Surrogate-model predictions

Formula & Theory & Remark & Work of separation [J/m2] \\
\hline
Im-3m W(111) on Pm-3m TmTl(110) & surrogate r2SCAN+rVV10 & - & 3.17 \\
cubic Cu$_{3}$TaSe$_{4}$(110) on orthorhombic LaFeO$_{3}$(100) & surrogate r2SCAN+rVV10 & - & 0.82 \\
P4/mmm FeNi(001) on C2/c SrAl4O7(001) & surrogate r2SCAN+rVV10 & this method failed a lab check: work of separation & 1.89 \\
rutile CoF$_{2}$(100) on cubic CoAl$_{2}$O$_{4}$(110) & surrogate r2SCAN+rVV10 & - & 1.51 \\
hexagonal Zr(10$\bar{1}$0) on bcc Na(100) & surrogate r2SCAN+rVV10 & - & 1.1 \\
P-3m1 PtTe2(0001) on Fm-3m Na2Te(110) & surrogate r2SCAN+rVV10 & this method failed a lab check: work of separation & 0.33 \\
interface between In(101) and TaSi$_{2}$(10$\bar{1}$1) & surrogate r2SCAN+rVV10 & this method has passed no lab check, and failed one on pairs that react & 1.7 \\
fcc Co(100) on B2 HoRh(110) & surrogate r2SCAN+rVV10 & - & 3.44 \\
orthorhombic CaH$_{2}$(001) on tetragonal SrO$_{2}$(001) & surrogate r2SCAN+rVV10 & - & 0.63 \\
interface between Cd(0001) and Y-ended YB$_{2}$(11$\bar{2}$1) & surrogate r2SCAN+rVV10 & this method has passed no lab check, and failed one on pairs that react & 1.61 \\
orthorhombic TiGe$_{2}$(111) on cubic LaTe(100) & surrogate r2SCAN+rVV10 & - & 1.31 \\
L12 CuAu$_{3}$(111) on rhombohedral ZnPdF$_{6}$(0001) & surrogate r2SCAN+rVV10 & this method failed a lab check: work of separation & 1.37 \\
rhombohedral Ni$_{3}$C(10$\bar{1}$4) on cubic CoSi(100) & surrogate r2SCAN+rVV10 & - & 4.2 \\
cubic MgAu(100) on orthorhombic Pt$_{2}$Ge$_{3}$(100) & surrogate r2SCAN+rVV10 & - & 2.58 \\
P-3c1 Mg4Nb2O9(0001) on Cmce Bi2TeO6(110) & surrogate r2SCAN+rVV10 & - & 1.47 \\
cubic ZrN(100) on orthorhombic Ca$_{2}$SnO$_{4}$(010) & surrogate r2SCAN+rVV10 & this method failed a lab check: work of separation & 2.46 \\
cubic TmAu(110) on β-W(110) & surrogate r2SCAN+rVV10 & - & 3.58 \\
rhombohedral CaPdF$_{6}$(01$\bar{1}$2) on tetragonal BaWO$_{4}$(101) & surrogate r2SCAN+rVV10 & - & 0.44 \\
P63mc MgTe(10-10) on Pm-3m RbCaF3(100) & surrogate r2SCAN+rVV10 & - & 0.68 \\
tetragonal MgSiAs$_{2}$(101) on tetragonal SrS$_{2}$(001) & surrogate r2SCAN+rVV10 & - & 1.03 \\
interface between Bi(0001) and Na$_{2}$O(110) & surrogate r2SCAN+rVV10 & this method failed a lab check: a work of adhesion's change between two substrates & 0.5 \\
kagome CoSn(10$\bar{1}$0) on TiSi$_{2}$(111) [Fddd] & surrogate r2SCAN+rVV10 & - & 2.78 \\
Fm-3m K2PtCl6(100)/Fm-3m HoN(100) stack & surrogate r2SCAN+rVV10 & - & 0.39 \\
trigonal Ti$_{2}$O(10$\bar{1}$0) on monoclinic AlGa$_{3}$N$_{4}$(010) [wurtzite (11-20)] & surrogate r2SCAN+rVV10 & this method failed a lab check: work of separation & 3.48 \\